Surrogate-model predictions

1. HfZrO4 in Pc, Mg-on-Zr substitution and In on the Hf sublattice side by side, an ordered alloy: estimated HSE06 (remark: shallow levels aren't counted) +1/0 thermodynamic level (from VBM) 0.7 eV
2. monoclinic HfO2, complex of substitutional Br on the O site and one Ti atom in place of a host Hf atom at nearest-neighbour separation: ML-predicted HSE06 (remark: shallow levels aren't counted) energy of the +3/+1 transition above the valence band top 0.82 eV
3. 4H-SiC in P63mc, interstitial H next to interstitial Na: ML-predicted HSE06 (remark: shallow levels aren't counted) ε(+2/0) referenced to the valence band edge 1.28 eV
4. diamond, As on the C sublattice and substitutional Pd on the C site side by side: surrogate HSE06 (remark: shallow levels aren't counted) ε(+1/0) − E_V 1.33 eV
5. monoclinic ZrO2, Fe_i defect and one Li atom in an interstitial position on neighbouring sites: surrogate HSE06 (remark: shallow levels aren't counted) ε(+4/+3) above the valence band maximum 1.44 eV
6. hexagonal La2O3 in P-3m1, Ge on La's site next to interstitial Cl: surrogate HSE06 (remark: shallow levels aren't counted) E(0/-2) − E_VBM 3.63 eV
7. cubic GaAs, Cl on the As sublattice with an interstitial Ni atom as its nearest neighbour: ML-predicted HSE06 (remark: shallow levels aren't counted) +2/0 thermodynamic level (from VBM) 0.89 eV
8. α-Al2O3, nearest-neighbour pair of Y substituting for Al and a single Ga atom replacing O: ML-HSE06 (remark: shallow levels aren't counted) E(+5/+3) − E_VBM 1.63 eV
9. InGaZnO4 in P2/m, Hf at a site normally held by In with one Sr atom in place of a host In atom as its nearest neighbour, an ordered alloy: ML-HSE06 (remark: shallow levels aren't counted) +1/0 level relative to the VBM 0.2 eV
10. rutile GeO2 in P42/mnm, complex of interstitial Cu and one Si atom in place of a host Ge atom at nearest-neighbour separation: surrogate HSE06 (remark: shallow levels aren't counted) transition level above valence band (+2/+1) 1.85 eV
11. wurtzite GaN, P-on-N substitution as a nearest neighbour of an extra C atom between lattice sites: ML-HSE06 (remark: shallow levels aren't counted) ε(0/-1) − E_V 3.02 eV
12. β-Si3N4, nearest-neighbor pair of Sr in place of one Si atom and a Ge_Si substitution: estimated HSE06 (remark: shallow levels aren't counted) energy of the -1/-2 transition above the valence band top 2.21 eV
13. cassiterite (SnO2), Ta on Sn's site next to interstitial N: ML-predicted HSE06 (remark: shallow levels aren't counted) position of the +2/+1 level above the VBM 1.48 eV
14. bixbyite In2O3, Cl at an O site paired with Re on the In site: estimated HSE06 (remark: shallow levels aren't counted) ε(+2/+1) referenced to the valence band edge 2.49 eV
15. Si-I, Cl_Si substitution paired with a Sb_Si substitution: surrogate HSE06 (remark: shallow levels aren't counted) +1/0 thermodynamic level (from VBM) 0.85 eV
16. wurtzite ZnO in P63mc, Mg on Zn's site next to interstitial Fe: estimated HSE06 (remark: shallow levels aren't counted) (+3/+2) level measured from the valence band maximum 0.27 eV